Surrogate-model predictions

HfO2 (Pca21), nearest-neighbour pair of an extra H atom between lattice sites and one As atom in place of a host O atom by ML-HSE06 (remark: shallow levels aren't counted) => 0/-2 level relative to the VBM 4.28 eV
4H-SiC, C_Si-I_Si complex by ML-HSE06 (remark: shallow levels aren't counted) => ε(0/-1) above the valence band maximum 2.67 eV
c-Si, Pd at a site normally held by Si immediately neighbouring one S atom in place of a host Si atom by ML-predicted HSE06 => defect-pair binding energy for Pd_Si(0) + S_Si(+2) → Pd_Si–S_Si(+2) 1.24 eV